Estimated by a model fitted to DFT

P21/c MoO2(10-1) on P63/mmc Ru(10-11)
functional: ML-estimated r2SCAN+rVV10
work of separation: 2.78 J/m²

film of molybdenum(110) on vanadium disilicide (0001) (C40 structure)
functional: ML-estimated r2SCAN+rVV10
remark: this method has passed no lab check, and failed one on pairs that react
work of separation: 5 J/m²

hexagonal magnesium(0001) grown on cubic aluminum antimonide (111)B
functional: ML-estimated r2SCAN+rVV10
remark: this method failed a lab check: work of separation
work of separation: 0.89 J/m²

Ca(111) on MoN-ended MoN(11−20) (δ-MoN structure)
functional: ML-estimated r2SCAN+rVV10
remark: this method has passed no lab check, and failed one on pairs that react
work of separation: 2.41 J/m²

olivine-type beryllium aluminate (100) grown on tetragonal magnesium fluoride (101)
functional: ML-estimated r2SCAN+rVV10
work of separation: 1.59 J/m²

cubic lutetium monosulfide (100) grown on orthorhombic palladium disulfide (001)
functional: ML-estimated r2SCAN+rVV10
remark: this method failed a lab check: work of separation
work of separation: 1.78 J/m²

cubic FeCo(110) grown on tetragonal iron platinum (100)
functional: ML-estimated r2SCAN+rVV10
work of separation: 4.44 J/m²

rhombohedral Bi2Te2Se(0001) grown on cubic calcium fluoride (111)
functional: ML-estimated r2SCAN+rVV10
work of separation: 0.21 J/m²

orthorhombic CaTi2O4(001) grown on marcasite-type copper diselenide (010)
functional: ML-estimated r2SCAN+rVV10
work of separation: 1.52 J/m²

rhombohedral RbNdSe2(10-14) grown on tetragonal HgCdTe2(112) [zincblende (110)]
functional: ML-estimated r2SCAN+rVV10
work of separation: 0.37 J/m²

Fm-3m ScSb(100) on P6/mmm NbB2(10-11)
functional: ML-estimated r2SCAN+rVV10
work of separation: 1.96 J/m²

α-Th(100) grown on cubic HfW2(100)
functional: ML-estimated r2SCAN+rVV10
work of separation: 3.7 J/m²

antifluorite diiridium phosphide (111) grown on hexagonal nickel nitride (0001)
functional: ML-estimated r2SCAN+rVV10
work of separation: 3.97 J/m²

L12 VIr3(111) grown on trigonal CaMg2Bi2(0001)
functional: ML-estimated r2SCAN+rVV10
remark: this method failed a lab check: work of separation
work of separation: 2.08 J/m²

P63/mmc Hf(10-11) on P21/c Ca3WO6(10-1)
functional: ML-estimated r2SCAN+rVV10
remark: this method failed a lab check: work of separation
work of separation: 2.53 J/m²

rhombohedral Bi2Te2S(0001) grown on orthorhombic iron diselenide (010)
functional: ML-estimated r2SCAN+rVV10
work of separation: 0.33 J/m²

hexagonal tungsten mononitride (0001) grown on orthorhombic nickel monosilicide (111)
functional: ML-estimated r2SCAN+rVV10
work of separation: 5.25 J/m²

cubic copper niobium selenide (100) grown on rhombohedral NaInS2(10-14)
functional: ML-estimated r2SCAN+rVV10
work of separation: 0.76 J/m²

cubic niobium nitride (100) grown on cubic trivanadium silicide (100)
functional: ML-estimated r2SCAN+rVV10
work of separation: 3.09 J/m²

trigonal SrMg2As2(10-11) grown on scheelite-type SrZnF4(101)
functional: ML-estimated r2SCAN+rVV10
work of separation: 1.07 J/m²

Pmmn TaNi3(100) on Pnma Li3PO4(100)
functional: ML-estimated r2SCAN+rVV10
remark: this method failed a lab check: work of separation
work of separation: 1.05 J/m²

orthorhombic zirconium digermanide (010) grown on tetragonal zinc germanium arsenide (100)
functional: ML-estimated r2SCAN+rVV10
remark: this method failed a lab check: work of separation
work of separation: 1.62 J/m²

α-Al(100) grown on hexagonal thallium indium disulfide (0001)
functional: ML-estimated r2SCAN+rVV10
remark: this method failed a lab check: work of separation
work of separation: 0.33 J/m²

film of magnesium(0001) on germanium dioxide (100) (rutile structure)
functional: ML-estimated r2SCAN+rVV10
remark: this method failed a lab check: a work of adhesion's change between two substrates
work of separation: 2.12 J/m²

cubic lanthanum dihydride (111) grown on hexagonal Ta5N6(0001)
functional: ML-estimated r2SCAN+rVV10
work of separation: 1.55 J/m²

cubic Sr3SnO(100) grown on tetragonal Ca4Sb2O(001)
functional: ML-estimated r2SCAN+rVV10
remark: this method failed a lab check: work of separation
work of separation: 0.71 J/m²

Pnma MoGe2(101) on P6/mmm La10Si8O3(10-10)
functional: ML-estimated r2SCAN+rVV10
work of separation: 2.63 J/m²

rhombohedral KSmS2(0001) grown on vacancy-ordered double perovskite cesium zirconium chloride (111)
functional: ML-estimated r2SCAN+rVV10
work of separation: 0.27 J/m²

film of osmium(0001) on tantalum nitride (11−20) (ε-TaN structure)
functional: ML-estimated r2SCAN+rVV10
remark: this method has passed no lab check, and failed one on pairs that react
work of separation: 2.83 J/m²

fcc platinum(100) grown on hexagonal Zr3Al3C5(0001)
functional: ML-estimated r2SCAN+rVV10
work of separation: 4.82 J/m²

hexagonal tantalum disilicide (10-10) grown on orthorhombic AuSn4(010)
functional: ML-estimated r2SCAN+rVV10
work of separation: 2.04 J/m²

tetragonal dihafnium silicide (211) grown on rhombohedral RbLaSe2(10-14)
functional: ML-estimated r2SCAN+rVV10
remark: this method failed a lab check: work of separation
work of separation: 1.06 J/m²